Surrogate-model predictions

estimated hybrid DFT (HSE06) gives vacancy-assisted diffusion of substitutional Mn on Si sites in silicon (Si) (charge state -1) a migration barrier of 1.48 eV.
ML-predicted DFT (r2SCAN) gives migration of the Br interstitial in rutile germanium dioxide (charge state -1) a migration barrier of 0.4 eV.
estimated DFT (r2SCAN) predicts that N migration by the interstitial mechanism in In2O3 (Ia-3) (bixbyite, charge -1) has a migration barrier of 1.84 eV.
ML-predicted DFT (r2SCAN) gives Co migration by the interstitial mechanism in TiO2 (I41/amd) (anatase, charge 0) a migration barrier of 0.62 eV.
surrogate hybrid DFT (HSE06) gives migration of the Ti interstitial in monoclinic hafnium oxide (charge state 0) a migration barrier of 2.7 eV.
surrogate DFT (r2SCAN) gives migration of the vanadium interstitial in cadmium telluride (CdTe) (charge state +3) a migration barrier of 1.04 eV.
ML-estimated DFT (r2SCAN) gives migration of the Br interstitial in aluminum arsenide (AlAs) (charge state +1) a migration barrier of 1.31 eV.
surrogate DFT (r2SCAN) gives migration of the Sb interstitial in zircon-type ZrSiO4 (charge state +3) a migration barrier of 1.5 eV.
ML-estimated DFT (r2SCAN) gives Lu migration by the interstitial mechanism in SiGe (F-43m) (ordered zinc-blende, charge +3) a migration barrier of 1.69 eV.
ML-estimated DFT (r2SCAN) gives vacancy-assisted diffusion of substitutional Nb on Ga sites in gallium antimonide (GaSb) (charge state +2) a migration barrier of 1.82 eV.
ML-predicted DFT (r2SCAN) gives migration of the P interstitial in 3C-silicon carbide (charge state +5) a migration barrier of 3.66 eV.
surrogate DFT (r2SCAN) predicts that In migration by the vacancy mechanism in ZrN (Fm-3m) (rock-salt, on Zr's site, paired with a vacancy of Zr) has a migration barrier of 4.06 eV.